Estimated by a model fitted to DFT

β-silicon nitride (P63/m), Nb-O pair (Nb_Si–O_N) by surrogate DFT-HSE06 → binding energy (positive if they attract) (between neutral defects) 1.75 eV